{"formula": "Ba4Mg7Si7Ag15", "sg": "Ibam", "xc": "ML-r2SCAN, quasi-harmonic to first order", "mean linear thermal expansion at 300 K by r2SCAN [10⁻⁶/K]": 17.6}
{"formula": "SrHgO2", "sg": "R-3m, #166", "xc": "ML-r2SCAN, quasi-harmonic to first order", "mean linear thermal expansion at 300 K by r2SCAN [10⁻⁶/K]": 8.0}